ML estimates for possibly hypothetical materials (not simulated directly):

[ML-DFT (r2SCAN)] Ga3In4Sc in No. 123: interband ε2 (2 eV) = 28